One useful number: strontium thioaluminate has an ML-estimated band gap of 4.88 eV.